Ce2 F23 Fr4 K2 O1 V3 in Fm-3m
functional: ML-r2SCAN and HSE06
electronic permittivity: 2.24

Ag1 Te1 Tl1 in Pnma, substitutional La impurity at the Ag site, under the most favorable growth conditions for the defect
functional: ML-r2SCAN+rVV10 with HSE06 band edges
remark: further charges may be stable
formation energy with Fermi level in mid gap: 2.16 eV

As2 Ni1 O6 in P63/mcm
functional: ML-r2SCAN
remark: without LO-TO splitting
highest zone-center phonon: 783 cm-1

monolayer SnO on AuAl2(111)
functional: ML-r2SCAN+rVV10 with HSE06 band edges
remark: this method failed a lab check
electron barrier: 1.62 eV

P in an hcp Co matrix (T = 500 K)
functional: ML-r2SCAN
free energy of segregation to grain boundaries: -0.82 eV

Rb2Cr2NpS6 in C2/m, (100) surface, from the bulk band edges
functional: ML-r2SCAN
ionization potential: 2.69 eV

S3 Sb1 Sc4 in P4/mmm
functional: ML-r2SCAN
resistivity at 300 K: 43.8 μΩ cm

K1 O6 Se2 Y1 in Pnma
functional: ML-r2SCAN
electronic permittivity: 2.95